Machine-learning estimates, not calculations

Sn on Ga's site next to interstitial Ga in monoclinic Ga2O3 was studied in ML-estimated HSE06 (remark: shallow levels aren't counted), where its position of the +2/0 level above the VBM equals 4.18 eV.
Within estimated HSE06, the 1NN complex of Zr on the Hf sublattice with one Fe atom in place of a host Hf atom in monoclinic HfO2 (P21/c) (remark: shallow levels aren't counted) is found to have a transition level above valence band (+1/0) of 0.73 eV.
Sr occupying one Zr site next to a single O interstitial in monoclinic ZrO2 (P21/c) was studied in surrogate HSE06 (remark: shallow levels aren't counted), where its transition level above valence band (-2/-4) equals 2.86 eV.
Calcium substituting for aluminum next to lutetium on the aluminum site in alpha-Al2O3 was studied in ML-predicted HSE06 (remark: shallow levels aren't counted), where its E(+2/+1) − E_VBM equals 0.3 eV.